trigonal Co2GaGe2 in P-3m1, no. 164 | ML-r²SCAN | plasma frequency: 4.05 eV
monoclinic Al4Rh2Se3 in C2/m, no. 12 | ML-r²SCAN | plasma frequency: 2.02 eV
tetragonal LaNi2Sb2 in I4/mmm, no. 139 | ML-r²SCAN | plasma frequency: 4.05 eV
CaY4Ge4 in I4/m | ML-r²SCAN | plasma frequency: 1.96 eV
Mn3Te4 in C2 | ML-r2SCAN+rVV10, from the Fermi surface | mean plasma frequency: 2.21 eV
hexagonal Nb2InC (niobium indium carbide) in P63/mmc, no. 194 | ML-r²SCAN | plasma frequency: 4.28 eV
Pd2ZrTe2 in R-3m | ML-r²SCAN | plasma frequency: 2.64 eV
tetragonal RhTl in P4/mmm, no. 123 | ML-r2SCAN+rVV10 | plasma frequency: 4.78 eV
monoclinic MgPd2Sc3 in C2/c, no. 15 | ML-r²SCAN | plasma frequency: 2.51 eV
hexagonal GaIrTi in P-62m, no. 189 | ML-r²SCAN | plasma frequency: 1.72 eV
monoclinic Al4Au2Si7 in C2/m, no. 12 | ML-r²SCAN | plasma frequency: 2.66 eV
cubic Cu3S4W in P-43m, no. 215 | ML-r²SCAN | plasma frequency: 1.45 eV
cubic FeHf2Mn in Fm-3m, no. 225 | ML-r²SCAN | plasma frequency: 4.69 eV
orthorhombic AuMg in Pmma, no. 51 | ML-r²SCAN | plasma frequency: 7.95 eV
Ca2Ir3ZnGa4 in P-4m2 | ML-r²SCAN | plasma frequency: 4.28 eV
trigonal AlAs4GaPd7Pt7 in P3m1, no. 156 | ML-r²SCAN | plasma frequency: 3.76 eV
tetragonal BMgPt2Rh in P4/mmm, no. 123 | ML-r²SCAN | plasma frequency: 1.58 eV
monoclinic Au4Ga2Zr3 in C2/m, no. 12 | ML-r²SCAN | plasma frequency: 3.84 eV
trigonal Ga2Rh3Th in P-3m1, no. 164 | ML-r²SCAN | plasma frequency: 3.79 eV
MgV2Cu34Au in Pmn21 | ML-r²SCAN | plasma frequency: 3.27 eV
monoclinic Co15Ge4Ta5 in P2/m, no. 10 | ML-r²SCAN | plasma frequency: 1.63 eV
LaGa2Pd3 in Cmmm | ML-r²SCAN | plasma frequency: 4.96 eV
tetragonal Al3BaGa4Sm2 in P-4m2, no. 115 | ML-r²SCAN | plasma frequency: 3.38 eV
Sr2PtAu in P4/mmm | ML-r²SCAN | plasma frequency: 5.11 eV